Rough figures, taken from calculations and perturbed at random

formula  symmetry  system  theory  remark  result
wurtzite GaN  P63mc  vacancy of Ga next to interstitial H  approximate HSE06 hybrid DFT  -  binding energy (positive if they attract) (v_Ga(-1) + H_i(+1) → v_Ga–H_i(0)) 3.18 eV
ordered Hf0.5Zr0.5O2  Pc, #7  pair made of Al on the Zr site and Ga on the Hf site, an ordered alloy  approximate HSE06 hybrid DFT  the host may rearrange around Al_Zr–Ga_Hf(+1); the host may rearrange around Al_Zr–Ga_Hf(0)  transition level below conduction band (+1/0) 4.55 eV
hafnon (hafnium silicate)  -  N on the O site  approximate HSE06 hybrid DFT  -  transition level below conduction band (0/-1) 4.61 eV
molybdenite (molybdenum disulphide)  P63/mmc, #194  C on the S site  approximate HSE06 hybrid DFT  -  transition level below conduction band (-1/-2) 0.04 eV
monoclinic hafnia  -  pair made of Lu on the Hf site and N on the O site  approximate HSE06 hybrid DFT  the host may rearrange around Lu_Hf–N_O(+4); N_O(+5) may not be converged  binding energy (positive if they attract) (Lu_Hf(-1) + N_O(+5) → Lu_Hf–N_O(+4)) 1.55 eV
gallium arsenide  -  pair made of Se on the As site and Si on the Ga site  approximate HSE06 hybrid DFT  -  binding energy (positive if they attract) (Se_As(+1) + Si_Ga(+1) → Se_As–Si_Ga(+2)) -0.37 eV
silicon  -  pair made of substitutional Sn and F at an interstitial site  approximate HSE06 hybrid DFT  -  binding energy (positive if they attract) (Sn_Si(0) + F_i(-1) → Sn_Si–F_i(-1)) 0.16 eV
cubic Y2O3  Ia-3  Hf on Y's site next to interstitial H  approximate HSE06 hybrid DFT  -  binding energy (positive if they attract) (Hf_Y(+1) + H_i(-1) → Hf_Y–H_i(0)) 0.32 eV
4H-silicon carbide  P63mc, #186  pair made of Mg on the Si site and vanadium on the Si site  approximate HSE06 hybrid DFT  -  transition level above valence band (-1/-2) 1.82 eV
CuAu-I ordered In0.5Ga0.5As  -  pair made of Te on the As site and a missing In atom, an ordered alloy  approximate HSE06 hybrid DFT  v_In can rearrange into a lower defect  binding energy (positive if they attract) (Fermi level at mid-gap) 0.72 eV
α-quartz silica  -  pair made of Hf on the Si site and S on the O site  approximate HSE06 hybrid DFT  some electrons of Hf_Si–S_O(-2) may be the host's own; the host may rearrange around Hf_Si–S_O(-2)  transition level above valence band (0/-2) 6.87 eV
rhombohedral perovskite LAO  -  pair made of F on the O site and N on the O site  approximate HSE06 hybrid DFT  -  transition level above valence band (+1/0) 1.35 eV
germanium  -  pair made of the vacancy and O at an interstitial site  approximate HSE06 hybrid DFT  -  transition level above valence band (0/-1) 0.55 eV
rutile (titanium dioxide)  -  pair made of a missing Ti atom and H at an interstitial site  approximate HSE06 hybrid DFT  sensitive to the host's soft mode; the host may rearrange around v_Ti–H_i(+1)  transition level below conduction band (+1/-3) 2.26 eV
β-gallium(III) oxide  C2/m, #12  pair made of In on the Ga site and Si on the Ga site  approximate HSE06 hybrid DFT  -  binding energy (positive if they attract) (between neutral defects) 0.12 eV
monoclinic zirconium dioxide  P21/c, #14  pair made of Cl on the O site and Mg on the Zr site  approximate HSE06 hybrid DFT  -  transition level above valence band (-1/-2) 5.27 eV
gallium phosphide  -  pair made of O on the P site and O on the P site  approximate HSE06 hybrid DFT  the host may rearrange around O_P–O_P(0)  transition level above valence band (0/-2) 2.13 eV
beta-Si3N4  P63/m  Hf on Si's site next to O on N's site  approximate HSE06 hybrid DFT  the host may rearrange around Hf_Si–O_N(-1)  transition level above valence band (+1/-1) 3.67 eV
magnesium oxide  -  pair made of Na on the Mg site and Na on the Mg site  approximate HSE06 hybrid DFT  -  binding energy (positive if they attract) (between neutral defects) 0.97 eV
alpha-aluminum oxide  -  pair made of N on the O site and H at an interstitial site  approximate HSE06 hybrid DFT  -  transition level above valence band (+1/0) 0.84 eV
zinc blende boron nitride  -  Br diffusing interstitially, singly negative  approximate HSE06 hybrid DFT  -  migration barrier (in all three dimensions) 4.35 eV
α-quartz germania  -  vacancy-mediated Cl diffusion on the O sublattice, singly positive  approximate r2SCAN meta-GGA  -  migration barrier (along [0 0 1]) 3.71 eV
LiTaO3  R3c  Ar migration by the interstitial mechanism, rhombohedral, charge 0  approximate r2SCAN meta-GGA  -  migration barrier (in all three dimensions) 2.76 eV
bixbyite indium(III) oxide  Ia-3, #206  pair made of Al on the In site and H at an interstitial site  approximate HSE06 hybrid DFT  -  binding energy (positive if they attract) (Al_In(0) + H_i(+1) → Al_In–H_i(+1)) 0.44 eV
hexagonal lanthana  -  pair made of N on the O site and Zr on the La site  approximate HSE06 hybrid DFT  -  transition level above valence band (0/-2) 4.78 eV
IGZO  P2/m, #10  pair made of N on the O site and F at an interstitial site, an ordered alloy  approximate HSE06 hybrid DFT  N_O–F_i can rearrange into a lower defect  transition level above valence band (-1/-2) 2.6 eV